CaInAsSe(11-20) surface (R3m), from the bulk band edges | ML-HSE06 | ionization energy: 4.55 eV
SrHf<sub>2</sub>Mg<sub>2</sub>TiN<sub>6</sub> (Pnma), Ta<sub>Mg</sub> | an ML model of the study of a defect (r2SCAN, against HSE06's band edges) (remark: further charges may be stable) | defect formation energy at mid-gap under the most favorable growth conditions: -0.85 eV
amorphous Sb17Ga9Se27As47 | ML-r2SCAN+D3 (remark: a learned potential made the glass) | estimated electronic gap not counting tail states: 1.35 eV
interface between Sn(100) and rutile-type MgF<sub>2</sub>(100) | ML-r2SCAN+rVV10 with HSE06 band edges | electron injection barrier: 2.26 eV
CrTe<sub>4</sub> (P4/mcc) | ML-r2SCAN | estimated bandgap energy: 0.00 eV
BaAl<sub>2</sub>Si<sub>4</sub>S<sub>12</sub> (C2/c), V<sub>Si</sub><sup>×</sup>, Si-rich | ML-r2SCAN+rVV10 | energy of formation: 3.61 eV
LiLa<sub>2</sub>AgO<sub>4</sub> (P4/mmm) | ML-r2SCAN | G: 39.7 GPa
Li<sub>2</sub>Ca<sub>3</sub>ZrTeF<sub>10</sub> (P4mm) | ML-HSE06 | electronic part of the relative permittivity (ε<sub>el</sub>): 2.71
HgGa<sub>2</sub>Br<sub>6</sub> (C2/c) | ML-r2SCAN+rVV10 | hole mass: 3.16 m_e
ZrSi<sub>3</sub>Ni<sub>9</sub>Rh<sub>15</sub>(101) surface (Cm) | ML-r2SCAN | electron work function: 4.76 eV
In<sub>0.5</sub>Al<sub>0.5</sub>Sb/Al<sub>0.5</sub>Ga<sub>0.5</sub>Sb heterojunction, pseudomorphic on InP(001) | ML-HSE06+SOC (remark: this method failed a lab check) | conduction band offset E<sub>c</sub>(Al<sub>0.5</sub>Ga<sub>0.5</sub>Sb) − E<sub>c</sub>(In<sub>0.5</sub>Al<sub>0.5</sub>Sb): 0.08 eV
Cmcm NbB(001) on I41/a SrMoO4(001) | ML-r2SCAN+rVV10 with HSE06 band edges (remark: this method failed a lab check) | electron injection barrier: 0.61 eV
bismuth oxytelluride (Bi<sub>2</sub>O<sub>2</sub>Te) (I4/mmm), Ga<sub>i</sub> | an ML model of the study of a defect (r2SCAN, against HSE06's band edges) (remark: further charges may be stable) | defect formation energy at mid-gap under the most favorable growth conditions: 2.76 eV
melt-quenched amorphous HfTe (atomic ratio Hf:Te = 14:86) | ML-r2SCAN (remark: a learned potential made the glass) | total dielectric constant (electronic + ionic): 31.2
K<sub>2</sub>Be<sub>3</sub>Se<sub>4</sub> (P2/c) | ML-r2SCAN | electronic part of the relative permittivity (ε<sub>el</sub>): 4.26
Ca3Ge4P7S7 (P21/c) | ML-r2SCAN | G: 23.0 GPa